Ba2CoAgN (P4/mmm) was studied in ML-r²SCAN, where its formation energy equals -0.38 eV per atom.

Within ML-r²SCAN, a neutral Br monovacancy (V_Br) in Br4MgMo3 (P-1, no. 2) (bromine-rich environment) is found to have a defect formation enthalpy ΔHf of 2.88 eV.

In0.3125Ga0.6875P/Al0.9375Ga0.0625As on GaP(001) was studied in ML-HSE06 + SOC (remark: this method failed a lab check), where its band offset CBM(second layer) − CBM(first layer) equals -0.39 eV.

Ga on the Ge site (Ga_Ge) in ordered GeSe0.75Te0.25 (Pmn2_1, no. 31) was studied in an ML model of the study of a defect (r²SCAN, against HSE06's band edges) (remark: further charges may be stable), where its defect formation energy (DFE) with EF at the center of the band gap, under defect-favoring growth conditions equals 0.55 eV.